Surrogate-model predictions

Fd-3m YNi2(110) on Cmc21 MoP2(010) by ML-estimated r²SCAN+rVV10 → work of separation 3.18 J/m²
CoSi2(110) [Fm-3m] on ThRh3(100) [Pm-3m] by ML-estimated r²SCAN+rVV10 → work of separation 4.75 J/m²
Pt2Si(100) [I4/mmm] on TiO2(100) [P4_2/mnm] by ML-estimated r²SCAN+rVV10 (remark: this method failed a lab check: work of separation) → work of separation 0.73 J/m²
PaN(111) [Fm-3m] on BaSnO3(100) [Pm-3m] by ML-estimated r²SCAN+rVV10 (remark: this method failed a lab check: work of separation) → work of separation 5.14 J/m²